Rough figures, taken from calculations and perturbed at random

zinc-blende ZnTe, vacancy of Te next to a vacancy of Zn; approximate HSE06 (remark: v_Te can rearrange into a lower defect); binding energy evaluated at the valence band's top 1.01 eV
bulk 2H-MoS2, nearest-neighbor pair of a S vacancy and Ta at a Mo site; approximate HSE06 (remark: at or just beyond a band edge in HSE06); (0/-1) level measured from the valence band maximum 0.12 eV
crystalline InGaZnO4, with Ga and Zn ordered in rows, tin in place of one indium atom paired with interstitial hydrogen; approximate HSE06 (remark: at or just beyond a band edge in HSE06); ε(+2/0) above the valence band maximum 3.35 eV
ZnO, Ti(i) with charge +4, wurtzite; approximate r2SCAN (remark: In r2SCAN a form with the displaced host atom further from the guest, or the host further rearranged, lies up to 0.5 eV below the lowest compact form); activation energy for migration (within the (0 0 1) plane) 1.38 eV
Ge-I, As on Ge's site next to a vacancy of Ge; approximate HSE06; binding energy (positive if they attract) (As_Ge(+1) + v_Ge(-1) → As_Ge–v_Ge(0)) 0.65 eV
monoclinic HfO2, first-neighbour pair formed by a single La atom replacing Hf and a single C atom replacing O; approximate HSE06; location of ε(0/-1) above the valence band edge 3.34 eV
wurtzite AlN, Al vacancy next to one O atom in place of a host N atom; approximate HSE06; CBM-referenced depth of ε(+1/0) 3.95 eV
LaAlO3 (R-3c), interstitial Cl atom, q = +1, rhombohedral; approximate HSE06; migration barrier (in all three dimensions) 2.23 eV
zinc-blende GaP, first-neighbour pair formed by O substituting for P and a vacant Ga site; approximate HSE06 (remark: v_Ga can rearrange into a lower defect); pair binding energy at total charge -2 2.34 eV
α-quartz GeO2 (P3121), F on O's site next to a vacancy of Ge; approximate HSE06 (remark: F_O–v_Ge(+1) can rearrange into a lower defect; F_O–v_Ge can rearrange into a lower defect; v_Ge can rearrange into a lower defect); defect-pair binding energy for F_O(+1) + v_Ge(0) → F_O–v_Ge(+1) 2.4 eV
zinc-blende InP (F-43m), Sn in place of one In atom beside P at an In site; approximate HSE06; binding energy of the pair in charge state +1 0.13 eV
beta-Ga2O3 (C2/m), C on O's site next to Mg on Ga's site; approximate HSE06 (remark: the host may rearrange around C_O–Mg_Ga(+1)); (+1/0) level measured from the valence band maximum 2.85 eV
BN, Ru in interstitial configuration [+2], zinc-blende; approximate HSE06; migration energy (in all three dimensions) 4.32 eV
La2O3 (P-3m1), He migration by the interstitial mechanism, hexagonal, charge 0; approximate r2SCAN (remark: The lowest form's or the saddle's largest moves, in the smaller cell and then in HSE06, add up to over 0.8 Å, so HSE06's value is less sure); migration enthalpy (within the (0 0 1) plane) 1.05 eV
α-Al2O3, complex of the C-on-O substitution and Ga on the Al sublattice at nearest-neighbour separation; approximate HSE06; binding energy of the +3 complex 0.08 eV
NiSi2, Ti_Ni bound to a nearest-neighbour Ni vacancy, fluorite-type; approximate r2SCAN (remark: In r2SCAN the search met a form with two or more host atoms on other elements' sites, 1.3 eV under the path's top; The r2SCAN search in 96 sites also met a path whose top is at only about 2.2 eV); migration energy (at least along [1 0 1]) 2.96 eV